# Properties predicted by machine learning for possibly hypothetical materials (not simulated directly)

Calculations on monoclinic LiY$_3$Be$_{10}$P$_{10}$ (C2/c) with ML-G0W0 with spin-orbit coupling yield an estimated band gap of 0.93 eV.
Calculations on orthorhombic ScTi$_3$N$_4$ (Cmmm) with ML-DFT-PBEsol yield a resistivity at 300 K of 15.5 μΩ cm.
With ML-G0W0 with spin-orbit coupling, we obtain for Ca6Mo2P2O17 (Pma2) an estimated band gap of 5.93 eV.
With ML-DFT (r2SCAN), we obtain for the neutral nitrogen vacancy in hexagonal V$_4$SiN$_2$ (P6$_3$/mmc) (N-rich) a formation energy of 2.58 eV.
With ML-DFT (r2SCAN), we obtain for the (001) surface of tetragonal La$_2$AgIn$_7$ (P4mm) a work function of 3.88 eV.
With ML-r2SCAN+rVV10 with HSE06 band edges, we obtain for the BaSiO$_3$(001) (P2$_1$2$_1$2$_1$)/Cu$_3$NbS$_4$(110) (P$\bar{4}$3m) interface a valence offset (film less substrate) of -1.97 eV.
Calculations on orthorhombic LiP$_2$Sn$_2$O$_5$S$_2$ (Immm) with ML-hybrid DFT (HSE06) yield an estimated band gap of 0.85 eV.
Calculations on cubic VAgPd$_4$ (F$\bar{4}$3m) with ML-DFT (r2SCAN) yield a formation energy of -0.12 eV/atom.